orthorhombic strontium nickelate (SrNiO3) (Pnma, #62) / ML-r²SCAN+U and HSE06 / optical permittivity ε_opt: 5.53